Estimates for ideal, clean interfaces

When the monoclinic cobalt monogermanide (110)/cubic nickel(100) interface is calculated with ML-r²SCAN+rVV10, the work of separation per unit area is 3.8 J/m².

We ran ML-r²SCAN+rVV10 on Pa-3 FeS2(100) on Cmce P(010) and found that its work of separation per unit area is 0.4 J/m².

When the tetragonal titanium aluminide (110)/orthorhombic nickel diantimonide (110) interface is calculated with ML-r²SCAN+rVV10, the work of separation per unit area is 2.9 J/m².

When the orthorhombic CaAg(001)/cubic tetrairon nitride (100) interface is calculated with ML-r²SCAN+rVV10, the work of separation per unit area is 2.4 J/m².

When the hexagonal titanium diboride (10-12)/tetragonal zirconium silicate (110) interface is calculated with ML-r²SCAN+rVV10 (remark: this method failed a lab check: work of separation), the work of separation per unit area is 1.3 J/m².

We ran ML-r²SCAN+rVV10 on the cubic ScRh3(100)/trigonal erbium oxyselenide (0001) interface (remark: this method failed a lab check: work of separation) and found that its work of separation per unit area is 2 J/m².

We ran ML-r²SCAN+rVV10 on the tetragonal Ba2Nb5O9(001)/orthorhombic Cu3Sn(001) interface and found that its work of separation per unit area is 1.3 J/m².

We ran ML-r²SCAN+rVV10 on the tetragonal Ti4O5(001)/cubic KHgF3(100) interface (remark: this method failed a lab check: work of separation) and found that its work of separation per unit area is 3.7 J/m².

When the tetragonal dicobalt boride (101)/orthorhombic CaNb2O4(011) interface is calculated with ML-r²SCAN+rVV10 (remark: this method failed a lab check: work of separation), the work of separation per unit area is 2.7 J/m².

When P-3m1 HfSe2(0001) on R-3m CdCl2(0001) is calculated with ML-r²SCAN+rVV10, the work of separation per unit area is 0.2 J/m².

When Cc Cu2SiSe3(010) on Fm-3m ThO2(110) is calculated with ML-r²SCAN+rVV10, the work of separation per unit area is 1.5 J/m².

When the cubic tantalum nitride (100)/cubic rhodium silicide (110) interface is calculated with ML-r²SCAN+rVV10, the work of separation per unit area is 2.5 J/m².

We ran ML-r²SCAN+rVV10 on the orthorhombic nickel monoboride (010)/cubic gallium phosphide (110) interface (remark: this method failed a lab check: work of separation) and found that its work of separation per unit area is 1.3 J/m².

We ran ML-r²SCAN+rVV10 on Ta-ended 211 MAX-structured Ta2AlC(0001) covered by ruthenium aluminide (110) (remark: this method has passed no lab check, and failed one on pairs that react) and found that its interface separation energy is 5.2 J/m².

We ran ML-r²SCAN+rVV10 on Cmcm Nb2B3(010) on P-4m2 HgCdTe2(001) [zincblende (100)] (remark: this method failed a lab check: work of separation) and found that its work of separation per unit area is 2.1 J/m².

When the hexagonal ruthenium(10-11)/orthorhombic Cu2CdSiSe4(010) interface is calculated with ML-r²SCAN+rVV10 (remark: this method failed a lab check: work of separation), the work of separation per unit area is 2.1 J/m².

We ran ML-r²SCAN+rVV10 on K(110) on TiSi-ended Ti5Si3(10−11) (Mn5Si3 structure) (remark: this method has passed no lab check, and failed one on pairs that react) and found that its interface separation energy is 0.9 J/m².

When CuAu(101) on LiNbO3(11−20) (lithium niobate structure) is calculated with ML-r²SCAN+rVV10 (remark: this method failed a lab check: a work of adhesion's change between two substrates), the interface separation energy is 1 J/m².

When the rhombohedral sodium yttrium sulfide (10-14)/orthorhombic silver sulfate (011) interface is calculated with ML-r²SCAN+rVV10, the work of separation per unit area is 1 J/m².

When the hexagonal Ti2GaN(10-11)/tetragonal ruthenium dioxide (110) interface is calculated with ML-r²SCAN+rVV10, the work of separation per unit area is 3.7 J/m².

We ran ML-r²SCAN+rVV10 on the cubic lanthanum(100)/tetragonal K2MgH4(001) interface (remark: this method failed a lab check: work of separation) and found that its work of separation per unit area is 0.5 J/m².

We ran ML-r²SCAN+rVV10 on Sr-ended orthorhombic perovskite-structured strontium hafnate (101) covered by cobalt aluminide (110) (remark: this method failed a lab check: a work of adhesion's change between two substrates) and found that its interface separation energy is 1.2 J/m².

We ran ML-r²SCAN+rVV10 on P21/m Nb2Se3(10-1) on Fm-3m ScN(100) (remark: this method failed a lab check: work of separation) and found that its work of separation per unit area is 0.7 J/m².

When the tetragonal dinickel boride (110)/cubic lithium chloride (100) interface is calculated with ML-r²SCAN+rVV10 (remark: this method failed a lab check: work of separation), the work of separation per unit area is 0.8 J/m².

We ran ML-r²SCAN+rVV10 on P63/mmc Sr(0001) on Fddd TiSi2(001) and found that its work of separation per unit area is 1.7 J/m².

We ran ML-r²SCAN+rVV10 on the cubic lanthanum zirconate (110)/cubic praseodymium nitride (100) interface and found that its work of separation per unit area is 0.8 J/m².

When the rhombohedral B13C2(01-12)/tetragonal copper gallium sulfide (110) interface is calculated with ML-r²SCAN+rVV10 (remark: this method failed a lab check: work of separation), the work of separation per unit area is 2.2 J/m².

We ran ML-r²SCAN+rVV10 on P6/mmm MgB2(10-10) on P63/mmc Dy(10-10) and found that its work of separation per unit area is 4 J/m².

When the rhombohedral RbNdS2(0001)/trigonal SrZn2P2(0001) interface is calculated with ML-r²SCAN+rVV10, the work of separation per unit area is 0.3 J/m².

We ran ML-r²SCAN+rVV10 on the hexagonal titanium aluminum carbide 312 (0001)/tetragonal copper gallium telluride (103) interface (remark: this method failed a lab check: work of separation) and found that its work of separation per unit area is 2.9 J/m².

When R-3m HgIn(01-12) on R3m KBrO3(11-20) is calculated with ML-r²SCAN+rVV10 (remark: this method failed a lab check: work of separation), the work of separation per unit area is 0.5 J/m².

We ran ML-r²SCAN+rVV10 on the orthorhombic iron diselenide (001)/orthorhombic TlAgTe(101) interface and found that its work of separation per unit area is 0.8 J/m².